These calculated values have been blurred a little, so none is exact.

Using approximate HSE06 with spin–orbit coupling, we find that the conduction band offset (Al0.6875Ga0.3125As0.5625P0.4375 relative to GaAs) for the GaAs/Al0.6875Ga0.3125As0.5625P0.4375 heterojunction grown on GaAs(001) is about 0.0 eV.
Approximate HSE06 with spin–orbit coupling predicts the conduction band offset (In0.0625Al0.9375As0.75P0.25 relative to GaAs) for GaAs/In0.0625Al0.9375As0.75P0.25 on GaAs(001) to be about 0.03 eV.
Approximate HSE06 with spin–orbit coupling puts the conduction band offset (ZnTe relative to CdS0.5625Te0.4375) for the CdS0.5625Te0.4375/ZnTe heterojunction grown on ZnTe(001) at 1.2 eV.
If you need the conduction band offset (GaN relative to In0.0625Al0.625Ga0.3125N) for the In0.0625Al0.625Ga0.3125N/GaN heterojunction grown on GaN(0001), approximate HSE06 with spin–orbit coupling gives -0.52 eV.
As for the Si0.03125Ge0.96875/Al0.625Ga0.375P0.75Sb0.25 heterojunction grown on ZnS0.625Te0.375(110) (remark: this method failed a lab check: barrier for electrons), the conduction band offset (Al0.625Ga0.375P0.75Sb0.25 relative to Si0.03125Ge0.96875) with approximate HSE06 with spin–orbit coupling comes out at -0.19 eV.
The predicted conduction band offset (Hg0.3125Cd0.6875Se relative to GaSb) for the GaSb/Hg0.3125Cd0.6875Se heterojunction grown on GaSb(110) (remark: this method failed a lab check: barrier for electrons), using approximate HSE06 with spin–orbit coupling, is -1.27 eV.
If you need the conduction band offset (PbTiO3 relative to Ba0.5Sr0.5Zr0.25Ti0.75O3) for the Ba0.5Sr0.5Zr0.25Ti0.75O3/PbTiO3 heterojunction grown on SrTiO3(001) (remark: this method failed a lab check: barrier for electrons), approximate dielectric-dependent hybrid with spin–orbit coupling gives about 0.12 eV.
Here the conduction band offset (In0.625Ga0.375As0.75Sb0.25 relative to Al0.3125Ga0.6875As0.125Sb0.875) for the Al0.3125Ga0.6875As0.125Sb0.875/In0.625Ga0.375As0.75Sb0.25 heterojunction grown on GaSb(001) is given by approximate HSE06 with spin–orbit coupling as -0.91 eV.
The approximate dielectric-dependent hybrid with spin–orbit coupling functional places the conduction band offset (Sr0.5Pb0.5TiO3 relative to LaGa0.5Lu0.5O3) for the LaGa0.5Lu0.5O3/Sr0.5Pb0.5TiO3 heterojunction grown on NdScO3(001) (remark: this method failed a lab check: barrier for electrons) at -3.07 eV.
For a system consisting of the Al0.3125Ga0.6875N/GaN heterojunction grown on Al0.4375Ga0.5625N(0001), the approximate HSE06 with spin–orbit coupling conduction band offset (GaN relative to Al0.3125Ga0.6875N) is -0.38 eV.
For reference, the approximate HSE06 with spin–orbit coupling conduction band offset (In0.75Al0.25As0.75Sb0.25 relative to AlSb) for the AlSb/In0.75Al0.25As0.75Sb0.25 heterojunction grown on GaSb(110) is -0.98 eV.
We consider the In0.6875Ga0.3125P/GaAs0.9375P0.0625 heterojunction grown on GaAs(001), for which the approximate HSE06 with spin–orbit coupling conduction band offset (GaAs0.9375P0.0625 relative to In0.6875Ga0.3125P) is -0.16 eV.
